## SnTaPO₆ (P1)
ML-r2SCAN meta-GGA results
bulk modulus B_0: 53 GPa

## Hf₆Mg₄Ta₃Ni₆Pd₈ (Pmmm)
ML-r2SCAN, quasi-harmonic to first order results
mean linear thermal expansion coefficient at 300 K from r2SCAN: 10 ×10⁻⁶ K⁻¹

## K₉SbAs₂O₁₂ (R3̄)
ML-r2SCANh results
remark: without LO-TO splitting
ω_max(Γ): 783 1/cm

## Lu₂VSe (P6₃/mmc)
ML-r2SCAN+rVV10 results
shear modulus μ: 45 GPa

## In₅CoPt₅Au₁₃ (P4mm)
ML-r2SCAN+rVV10 results
bulk modulus B_0: 161 GPa

## film of tantalum(110) on BLuO₃(100) [Pnma]
ML-r2SCAN+rVV10 with HSE06 band edges results
remark: this method failed a lab check
Schottky barrier height for electrons: 2.6 eV

## a-P₀.₉La₀.₁O₂.₄ in contact with 4H-SiC
ML-r2SCAN with hybrid band edges results
remark: a learned potential made the glass; this method failed a lab check
conduction band offset (P₀.₉La₀.₁O₂.₄ minus 4H-SiC): 4.7 eV

## Cs2Rb6Pd (P-3m1)
ML-r2SCAN+rVV10 results
formation energy per atom: 0.0 eV atom⁻¹

## ditellurium pentoxide (001)/arsenic telluride (100) stack
ML-r2SCAN+rVV10 with HSE06 band edges results
valence band offset E_v(Te₂O₅) − E_v(As₂Te₃): -2.9 eV

## Sn2H4NaO5V (P21/c), (001) surface, from the bulk band edges
ML-r2SCAN+rVV10 results
ionisation energy: 4.6 eV

## Ca₃Al₂N₄ (Pnnm), missing N atom
ML-r2SCAN with HSE06 band edges results
remark: further charges may be stable
(+/0) level relative to the valence band maximum: 3.1 eV

## amorphous Ta₀.₃₈As₀.₂₂Se₀.₄
ML-r2SCAN with HSE06's shift results
remark: a learned potential made the glass; this method failed a lab check
predicted E_Tauc: 2.1 eV